A fitted model's guesses for real and hypothetical materials (not first-principles results):

- CSnTaTi (P-6m2): ML-r2SCAN meta-GGA bulk modulus 165 GPa
- SrCu2Zn3 (Cmcm), (130) surface: ML-BEEF-vdW, on RPBE's structures adsorption energy of S by BEEF-vdW -2.15 eV
- Al2Ca3P4 (C2/c), Al-on-P antisite defect (Al_P): ML-HSE06 hybrid DFT (remark: further charges may be stable) transition level above valence band (+1/0) 0.61 eV
- SrCa3P4F28 (P-1), (001) surface: ML-r2SCAN meta-GGA surface energy 0.18 J/m²
- GeHgNa2S3Se (Cm), vacant S site (Va_S), in the growth that favours it most: ML-r2SCAN with HSE06 band edges (remark: further charges may be stable) formation energy with Fermi level in mid gap 1.15 eV
- melt-quenched amorphous Te-As-Se (40 at.% As and 19 at.% Se, balance Te): ML-r2SCAN+rVV10 (remark: a learned potential made the glass) Young's modulus 18.0 GPa
- BeSe(110) covered by Na(110): ML-r2SCAN+rVV10 (remark: this method failed a lab check) work of separation 0.44 J/m²
- Er2S3 (erbium(III) sulfide) (P21/m), Er-on-S antisite defect (Er_S): ML-HSE06 hybrid DFT (remark: further charges may be stable; 4f levels left out) transition level above valence band (0/-1) 2.41 eV
- CS5SrZr3 (P-1): ML-r2SCAN meta-GGA plasma frequency 1.13 eV
- melt-quenched amorphous S-As-Ga-Ge (33 at.% As, 8 at.% Ga and 5 at.% Ge, balance S): ML-r2SCAN+D3 (remark: a learned potential made the glass) estimated gap without tail states 1.87 eV
- TaN(110) contact to 1L-ZrSe2: ML-r2SCAN+rVV10 with HSE06 band edges (remark: this method failed a lab check) electron barrier 0.25 eV
- GaAs0.5P0.5/GaAs0.5625P0.4375 on Al0.3125Ga0.6875P(001): ML-HSE06 with spin–orbit coupling (remark: this method failed a lab check) electron barrier from the first layer into the second 0.00 eV